Estimates, from a fitted model

ML-estimated band gap [electronvolts]:
BiCuOS0.6Se0.4 is 0.94
La$_{0.95}$Ce$_{0.05}$Br$_{2.48}$I$_{0.52}$ is 4.21
strontium nitride is 0.99
Ag$_6$PIO$_5$ is 2.00
CeIr4Sb9Sn3 is 0.12
KMn$_{0.96}$Ti$_{0.04}$O$_2$ is 2.04
Ge$_{0.6}$Sn$_{0.4}$O$_2$ is 4.05
HgPdI$_4$O$_{12}$ is 1.93
BiSF is 1.73
Al$_{0.64}$Fe$_{0.36}$O$_2$H is 2.89
B3IPb3O10 is 3.42
Pb$_{0.64}$Mg$_{0.36}$S is 1.56
Na0.95Li0.05YTe2 is 2.20
Si$_2$FePbO$_6$ is 2.95
K$_2$Mo$_3$SO$_{13}$ is 3.05
Al$_4$SnSe$_7$ is 2.94